Neural-network predictions for real and hypothetical materials.

With ML-r²SCAN+rVV10, we obtain for a-Al$_{28}$Te$_{72}$ (at.%) (remark: a learned potential made the glass) a ρ of 4.94 g/cc.
With ML-r²SCAN+rVV10, we obtain for a-Hf$_{0.73}$B$_{0.27}$O$_{1.22}$N$_{0.43}$ (remark: a learned potential made the glass) a ρ of 8.25 g/cc.
With ML-r²SCAN+rVV10, we obtain for a-(ZrO$_2$)$_{0.788}$(Y$_2$O$_3$)$_{0.212}$ (remark: a learned potential made the glass) a ρ of 5.41 g/cc.
Calculations on Fe$_{74}$Li$_{10}$Sr$_9$Cr$_7$ amorphous alloy (at.%) with ML-r²SCAN (remark: a learned potential made the glass) yield a ρ of 5.97 g/cc.
With ML-r²SCAN+rVV10, we obtain for a-(SiO$_2$)$_{0.642}$(WO$_3$)$_{0.321}$(B$_2$O$_3$)$_{0.036}$ (remark: a learned potential made the glass) a ρ of 3.46 g/cc.
With ML-r²SCAN+rVV10, we obtain for a-Si$_{0.5}$Te$_{0.41}$Ba$_{0.09}$O$_{0.76}$N$_{0.76}$ (remark: a learned potential made the glass) a ρ of 4.31 g/cc.
Calculations on a-(SiO$_2$)$_{0.649}$(B$_2$O$_3$)$_{0.223}$(La$_2$O$_3$)$_{0.128}$ with ML-r²SCAN+rVV10 (remark: a learned potential made the glass) yield a ρ of 3.15 g/cc.
Calculations on amorphous Te49Si24Ta21Mo6 oxide with ML-r²SCAN+rVV10 (remark: a learned potential made the glass) yield a ρ of 5.27 g/cc.
With ML-r²SCAN+rVV10, we obtain for amorphous Si43Li33Al24 oxide (remark: a learned potential made the glass) a ρ of 2.43 g/cc.
With ML-r²SCAN+rVV10, we obtain for a-Mg$_5$Te$_{41}$Se$_{54}$ (at.%) (remark: a learned potential made the glass) a ρ of 4.98 g/cc.
With ML-r²SCAN+rVV10, we obtain for a-Ge$_{23}$Si$_5$Sb$_{29}$S$_{43}$ (at.%) (remark: a learned potential made the glass) a ρ of 4.10 g/cc.
With ML-r²SCAN, we obtain for a-Fe$_{39}$Nb$_{14}$B$_{47}$ (at.%) (remark: a learned potential made the glass) a ρ of 6.94 g/cc.
Calculations on amorphous Ga67Sr25Y8 oxynitride with 7% N with ML-r²SCAN+rVV10 (remark: a learned potential made the glass) yield a ρ of 4.93 g/cc.
With ML-r²SCAN+rVV10, we obtain for a-(B$_2$O$_3$)$_{0.347}$(Al$_2$O$_3$)$_{0.266}$(SiO$_2$)$_{0.387}$ (remark: a learned potential made the glass) a ρ of 2.25 g/cc.
With ML-r²SCAN, we obtain for Ni$_{44}$Bi$_{26}$Fe$_{15}$B$_{15}$ amorphous alloy (at.%) (remark: a learned potential made the glass) a ρ of 9.29 g/cc.
With ML-r²SCAN+rVV10, we obtain for a-Si$_{51}$Sb$_{49}$ (at.%) (remark: a learned potential made the glass) a ρ of 4.60 g/cc.
Calculations on a-Mo$_{62}$Al$_{25}$N$_{13}$ (at.%) with ML-r²SCAN (remark: a learned potential made the glass) yield a ρ of 7.81 g/cc.
With ML-r²SCAN+rVV10, we obtain for a-As$_{28}$Te$_{72}$ (at.%) (remark: a learned potential made the glass) a ρ of 5.51 g/cc.
Calculations on a-(SiO$_2$)$_{0.68}$(TiO$_2$)$_{0.23}$(CaO)$_{0.09}$ with ML-r²SCAN+rVV10 (remark: a learned potential made the glass) yield a ρ of 2.58 g/cc.
With ML-r²SCAN+rVV10, we obtain for a-Ge$_{10}$Sb$_{34}$Se$_{45}$S$_{11}$ (at.%) (remark: a learned potential made the glass) a ρ of 4.86 g/cc.
Calculations on a-(HfO$_2$)$_{0.667}$(Al$_2$O$_3$)$_{0.258}$(TiO$_2$)$_{0.075}$ with ML-r²SCAN+rVV10 (remark: a learned potential made the glass) yield a ρ of 7.05 g/cc.
With ML-r²SCAN+rVV10, we obtain for a-Al$_{0.46}$Pb$_{0.33}$La$_{0.21}$O$_{0.53}$N$_{0.53}$ (remark: a learned potential made the glass) a ρ of 5.84 g/cc.
Calculations on amorphous Ge70Al26N4 oxide with ML-r²SCAN+rVV10 (remark: a learned potential made the glass) yield a ρ of 3.64 g/cc.
Calculations on a-In$_2$O$_3$–Y$_2$O$_3$ (85 mol% In$_2$O$_3$, 15 mol% Y$_2$O$_3$) with ML-r²SCAN+rVV10 (remark: a learned potential made the glass) yield a ρ of 6.62 g/cc.